{"compound": "FeMoP", "space_group": "P2_1/m, #11", "system": "(001) slab", "method": "ML-r2SCAN", "surface energy [J/m2]": 2.3}
{"compound": "amorphous S87Mg13 oxynitride with 32% N", "method": "ML-HSE06", "remark": "a learned potential made the glass", "predicted gap with tail states [eV]": 4.1}
{"compound": "Al2ZnGa2NiZr3", "space_group": "Amm2, #38", "method": "ML-r2SCAN", "bulk modulus [GPa]": 128}
{"compound": "GaYIn2O6", "space_group": "R3", "method": "ML-r2SCAN+U and HSE06", "static dielectric constant": 14}
{"compound": "Al (aluminum)", "system": "isolated Ga solute atom", "method": "ML-r2SCAN", "heat of solution from its element [eV]": 0.3}
{"compound": "AlCu17Li9", "space_group": "R3m, #160", "system": "(01-12) slab", "method": "ML-r2SCAN", "surface energy [J/m2]": 1.2}
{"compound": "film of ScNi2 on BeTe(110)", "method": "ML-r2SCAN", "interface energy [J/m²]": 0.3}
{"compound": "Zn (zinc)", "space_group": "P6_3/mmc, #194", "system": "(10-12) slab", "method": "ML-r2SCAN+rVV10", "work function [eV]": 4.3}
{"compound": "amorphous ZrNH (atomic ratio Zr:N:H = 11:70:19, 2.814 g/cc)", "method": "ML-r2SCAN+rVV10", "remark": "a learned potential made the glass", "formation energy [eV/atom]": -0.2}
{"compound": "In2HfH12S5Br2O13", "space_group": "P6_3mc, #186", "method": "ML-r2SCAN+rVV10", "predicted band gap [eV]": 4.0}
{"compound": "crystalline TaRuN2 on amorphous SiO2", "method": "ML-r2SCAN", "remark": "a learned potential made the glass; this method failed a lab check", "effective work function [eV]": 4.7}
{"compound": "amorphous GeSbTeSe (atomic ratio Ge:Sb:Te:Se = 35:24:14:27)", "method": "ML-r2SCAN+rVV10", "remark": "a learned potential made the glass", "formation energy [eV/atom]": 0.0}
{"compound": "PbHfO3/KTaxNb1−xO3 (x = 0.5) interface, coherently strained to (001)-oriented Ca0.5Pb0.5HfO3", "method": "an ML model of a dielectric-dependent hybrid+SOC", "remark": "this method failed a lab check", "hole barrier from the first layer into the second [eV]": 0.7}
{"compound": "R-3m NaScO2(0001) on Pm-3m CsBr(110)", "method": "ML-r2SCAN+rVV10 with HSE06 band edges", "valence offset (film less substrate) [eV]": 1.1}
{"compound": "amorphous Ge26As6S68", "method": "an ML model of a learned potential", "density [g/cm³]": 2.4}
{"compound": "GdMg2AgSe4", "space_group": "I-42m, #121", "system": "diffusion of interstitial Ag, ion charge: 1, path: the easiest", "method": "ML-HSE06 on a learned potential's paths", "migration barrier [eV]": 0.1}
{"compound": "amorphous P4Te93Se3", "method": "ML-r2SCAN+rVV10", "remark": "a learned potential made the glass", "Young's modulus [GPa]": 19}
{"compound": "crystalline TaZrN2 on amorphous ZrO2", "method": "ML-r2SCAN", "remark": "a learned potential made the glass; this method failed a lab check", "effective work function [eV]": 4.1}
{"compound": "amorphous Si67La26Y7 oxide", "method": "ML-r2SCAN with HSE06's shift", "remark": "a learned potential made the glass; this method failed a lab check", "predicted Tauc gap [eV]": 6.5}
{"compound": "CsBiMnCl6", "space_group": "P312", "method": "ML-r2SCAN+rVV10", "hole mass [m_e]": 22}
{"compound": "Sn2ZnBeAs4", "space_group": "I-4, #82", "system": "Sb dopant on a Sn site (Sb_{Sn})", "method": "ML-HSE06", "remark": "further charges may be stable", "transition level above valence band (+1/0) [eV]": 1.0}
{"compound": "amorphous Hf–Y–Al–O (21.1 at.% Hf, 8.6 at.% Y, 6.1 at.% Al and 64.2 at.% O)", "method": "ML-r2SCAN with HSE06's shift", "remark": "a learned potential made the glass; this method failed a lab check", "predicted Tauc gap [eV]": 5.6}
{"compound": "amorphous AgSeS (atomic ratio Ag:Se:S = 4:49:47)", "method": "ML-r2SCAN+rVV10", "remark": "a learned potential made the glass", "density [g/cm³]": 3.5}
{"compound": "K3In4Ga7SnAu6", "space_group": "P-6m2", "method": "ML-r2SCAN+rVV10", "shear modulus [GPa]": 19}
{"compound": "K7SrBi2Y15O30", "space_group": "R32", "method": "ML-r2SCAN", "formation energy [eV/atom]": -3.2}
{"compound": "2L-ZnHf4H2O4(H2O)2", "method": "ML-r2SCAN+rVV10", "remark": "this method failed a lab check", "work of separation [J/m²]": 0.56}
{"compound": "Ag2NO3Cl", "space_group": "Pnma, #62", "system": "Ag_Cl + Cl_Ag antisite pair, charge: 0", "method": "ML-r2SCAN", "energy to exchange two nearby atoms [eV]": 2.6}
{"compound": "BNb3O9", "space_group": "Cmmm, #65", "system": "(010) slab, from the bulk band edges", "method": "ML-HSE06", "ionization potential [eV]": 8.3}
{"compound": "Sn3AgLa3", "space_group": "Cmcm, #63", "system": "neutral La vacancy defect (Vac_{La}), La-rich", "method": "ML-r2SCAN", "formation energy [eV]": 3.0}
{"compound": "IrCoCrW", "space_group": "Pmmm, #47", "system": "(111) slab", "method": "ML-r2SCAN", "surface energy [J/m2]": 2.7}
{"compound": "AgY16LaBa", "space_group": "P4/mmm, #123", "method": "ML-r2SCAN", "plasma frequency [eV]": 1.8}
{"compound": "amorphous InZnS (atomic ratio In:Zn:S = 68:14:18)", "method": "ML-r2SCAN+rVV10", "remark": "a learned potential made the glass", "Young's modulus [GPa]": 42}